Neither calculated nor measured, every value below is a machine-learned model's estimate of what the named method would find. Some random noise has been added.

Next is interstitial iron at the V₅Si₃/SiGe (110) interface (remark: an idealized interface), where ML-estimated r²SCAN puts the best-site segregation energy (interface minus semiconductor interior) at -2.8 eV.
With the ML-estimated HSE functional, the complex binding energy (energy released on pairing) for neutral defects for a nearest-neighbor Bi_Ga–Te_N pair in alpha-gallium nitride works out to 0.1 eV.
System: phosphorus on the Mo sublattice immediately neighbouring an adsorbed cobalt atom in 1L MoSe₂; functional: ML-estimated HSE; neutral-state binding energy: about 4.2 eV.
Method: ML-estimated r²SCAN; property: segregation energy (best interface site versus semiconductor bulk, negative values favour pile-up); structure: an extra copper atom between lattice sites in the interfacial region of a-Y₀.₈Al₀.₂O₁.₅/Si (100) (remark: an idealized interface; a learned potential made the glass); value: -0.50 eV.
Based on ML-estimated r²SCAN, the relaxed film-substrate work of separation for Sr-terminated SrHfO₃ (101) (orthorhombic perovskite type) covered first with oxygen at 0.22 monolayer coverage and then with Mo (110) (remark: not checked against measurements) is estimated at about 0.56 J m⁻².
We consider an overlayer of Al₃Sc (111) on TiSi₂ (010) (C49 structure) with an amount of chlorine equivalent to 1/4 ML at the buried interface (remark: not checked against measurements), for which the ML-estimated r²SCAN interfacial work of separation (both surfaces relaxed, impurity retained by the one that binds it more strongly) is 0.53 J m⁻².
Result for Au (001) on HfO₂ (-111) (baddeleyite structure) with chlorine at a coverage of 1/3 ML between them (remark: this method failed a lab check: a work of adhesion's change between two substrates), ML-estimated r2SCAN+rVV10 level, relaxed work of separation: about 0.5 J m⁻².
The ML-estimated r²SCAN dopant segregation energy (best interface site relative to the semiconductor interior, negative if the interface is preferred) for the Zr₅Ge₃/Ge (110) heterointerface hosting sulfur at an interstitial site (remark: an idealized interface) is -3.17 eV.
With ML-estimated r2SCAN+rVV10, the relaxed separation work (lower of the values for leaving the impurity on the film or on the substrate) for K (110) on Hf-terminated HfB₂ (0001) (aluminium diboride type) with 6.3e14 chlorine atoms per square centimetre trapped beneath the film (remark: this method has passed no lab check, and failed one on pairs that react) is 0.7 J m⁻².
The table lists the ML-estimated r²SCAN interface segregation energy for boron at an interstitial site in the interfacial region of ZrW₂ (relaxed from COD 1540828)/Si (100) (remark: an idealized interface) as about -3.9 eV.
At the ML-estimated r2SCAN+rVV10 level, the relaxed film-substrate work of separation for an overlayer of Cr (110) on TaN (110) (rock salt structure) with chlorine at 13.5 atoms per nm² at the buried interface (remark: this method has passed no lab check, and failed one on pairs that react) is about 2.54 J m⁻².
Method: ML-estimated r²SCAN; property: interfacial segregation energy; structure: the CoSi₂/Ge (100) heterointerface hosting zinc on a host lattice site (remark: an idealized interface); value: about -1.0 eV.
ML-estimated HSE pair binding energy for neutral pair from neutral constituents (positive = bound) for the Cu-Zn pair (Cu_Si–Zn_Ge) in zinc blende Si₀.₅Ge₀.₅ (F4̄3m, No. 216, chemically ordered alloy): 0.55 eV.
We report the ML-estimated HSE binding energy of the complex for neutral defects (energy released on pairing) for the Cu(Sr)-V(Ti) complex in tetragonal STO (I4/mcm) as 1.6 eV.
Method: ML-estimated HSE; property: neutral complex binding energy; structure: 1L WSe₂ with zirconium on the W sublattice sitting right next to a single arsenic atom replacing W; value: 1.1 eV.
The ML-estimated HSE data give the complex binding energy (neutral pair from neutral constituents, positive = bound) for a defect pair of vanadium replacing Si and B replacing Ge in zinc-blende SiGe (an ordered alloy) as 1.1 eV.
This section concerns Pd (001) on NbN (001) (rock salt type) with titanium at 0.69 monolayer coverage trapped beneath the film (remark: this method has passed no lab check, and failed one on pairs that react), whose work of separation after relaxation in ML-estimated r2SCAN+rVV10 is 3.6 J m⁻².
